Estimated by a model fitted to DFT

With ML-hybrid DFT (HSE06), we obtain for As on N's site next to Te on N's site in wurtzite GaN (space group P63mc) a binding energy ((As_N–Te_N)¹⁺ from As_N⁰ + Te_N¹⁺, > 0 is attractive) of 0.07 eV. Calculations on Ag on Hf's site next to a vacancy of O in monoclinic HfO2 (space group P21/c) with surrogate hybrid DFT (HSE06) (remark: shallow levels aren't counted) yield a (1-/0) level relative to the valence band maximum of 1.53 eV.